## trigonal Y2Mn3SiPd4 (P-31c)
ML-r2SCAN results
vibrational zero-point energy: 27.8 meV/atom

## ThTi3Ag4N4O20 (Pbcn)
ML-r2SCAN results
vibrational zero-point energy: 84 meV/atom

## orthorhombic Zn3Se2O9 (Pmmn)
ML-r2SCAN results
vibrational zero-point energy: 69.7 meV/atom

## orthorhombic YSeO3Cl (P212121)
ML-r2SCAN results
vibrational zero-point energy: 57.7 meV/atom

## KP2 (I4122)
ML-r2SCAN results
vibrational zero-point energy: 38.6 meV/atom

## monoclinic Ba2TiO4 (dibarium titanate) (P21/m)
ML-r²SCAN+rVV10 results
vibrational zero-point energy: 54.3 meV/atom

## rhombohedral intermetallic MgIr3Al7 (R-3c)
ML-r2SCAN results
vibrational zero-point energy: 43.8 meV/atom

## orthorhombic CuLaSrSe2S (Cmcm)
ML-r²SCAN+rVV10 results
vibrational zero-point energy: 25.1 meV/atom

## orthorhombic hafnium gallium nitride (Hf3GaN) (Cmcm)
ML-r2SCAN results
vibrational zero-point energy: 39.4 meV/atom

## monoclinic ZnSi2O5 (P2/c)
ML-r2SCAN results
vibrational zero-point energy: 94 meV/atom

## monoclinic niobium selenide (Nb2Se3) (C2/m)
ML-r²SCAN+rVV10 results
vibrational zero-point energy: 32.0 meV/atom

## rhombohedral barium magnesium lead oxide (Ba3MgPbO6) (R-3c)
ML-r2SCAN results
vibrational zero-point energy: 46.2 meV/atom

## BaTe2O6 (Cmcm)
ML-r2SCAN results
vibrational zero-point energy: 62.7 meV/atom

## Ag2CoAlSe4 (I-4)
ML-r²SCAN+rVV10 results
vibrational zero-point energy: 28.6 meV/atom

## rhombohedral intermetallic MgPd3Ga7 (R-3c)
ML-r2SCAN results
vibrational zero-point energy: 26.1 meV/atom

## hexagonal intermetallic YAuCu (P63mc)
ML-r2SCAN results
vibrational zero-point energy: 20.8 meV/atom